tetragonal V₈N(100)/monoclinic Nb₂O₅(001) by ML-r2SCAN+rVV10 with HSE06 band edges (remark: this method failed a lab check) -> Φ_Bn 0.37 eV
WC-type MoP(10-11)/hexagonal GaN(11-20), fit 2 by ML-r2SCAN+rVV10 with HSE06 band edges (remark: this method failed a lab check) -> Φ_Bn 0.95 eV
P-3m1 Ta2C(0001) on P-4m2 Si3Ge(112) [diamond structure (110)] by ML-r2SCAN+rVV10 with HSE06 band edges (remark: this method failed a lab check) -> Φ_Bn 0.32 eV
cubic HfC(100)/tetragonal ScVO₄(110) by ML-r2SCAN+rVV10 with HSE06 band edges (remark: this method failed a lab check) -> Φ_Bn 0.36 eV